ML-r²SCAN predicts that LaIn3Ag3Pt6Rh (R3) has a bare plasma frequency ωpl of 3.2 eV.